This document contains no calculations or measurements, only machine-learned estimates of what each named method would give. Some random noise has been added.

The short answer is that the ML-estimated HSE06 neutral complex binding energy for a single Zr interstitial directly beside an extra Ta atom between lattice sites in litharge-type SnO is 0.4 eV.
The pair binding strength (energy by which the neutral pair lies below its separate neutral constituents) obtained with ML-estimated HSE06 for the Zr-on-Ti substitution as a nearest neighbour of a single Bi atom replacing Ti in tetragonal SrTiO3 is 0.7 eV.
The interstitial trapping energy obtained with ML-estimated HSE06 for the vacancy-centred P2V cluster in Ge (Fd-3m) with one N atom in an interstitial position attached (remark: all defects neutral) is about 2.3 eV.
ML-estimated r2SCAN puts the segregation energy per atom (most stable interface position minus a position inside the semiconductor) for an extra C atom between lattice sites at the interface of Ge(001) with an overlayer of SrSi (relaxed from COD 1538529) (remark: an idealized interface) at about -2.17 eV.
Entry for a single Te atom replacing Si at the junction of V2B3 (relaxed from COD 1510956) and Si(001) (remark: an idealized interface): ML-estimated r2SCAN bulk-to-interface transfer energy (dopant energy at the best interface site minus that in the semiconductor) = about -1.5 eV.
Modelling a complex of one vacancy and two As and two Ge on adjoining lattice sites in silicon with ML-estimated HSE06, one finds that the vacancy-dopant cluster binding energy (amount by which the neutral cluster lies below all its isolated neutral parts) is 4.5 eV.
With exchange and correlation described by ML-estimated r2SCAN, the segregation energy per dopant atom for EuSi2 on SiGe(001) with one Sc atom in an interstitial position at the interface (remark: an idealized interface) is about -2.66 eV.
Estimated relaxed work of separation (cost per unit area of detaching the film, with the impurity on the more favourable face) for the Cr(110)/TaN(10-10) (tungsten carbide structure) boundary decorated with 1.1e15 O atoms per square centimetre (remark: not checked against measurements) (ML-estimated r2SCAN): 0.3 J/m².
Going by ML-estimated r2SCAN, the relaxed adhesion energy (work per area to split the interface, minimized over which surface keeps the impurity) for a layer of Cu(111) on a substrate of X1 oxyorthosilicate-type La2SiO5(100) with 1/2 ML of N sandwiched between them (remark: not checked against measurements) should be 0.0 J/m2.
We consider P on the Zn sublattice and substitutional H on the Te site in adjacent positions in the zinc-blende ZnTe lattice, for which the ML-estimated HSE06 neutral complex binding energy is about 1.8 eV.
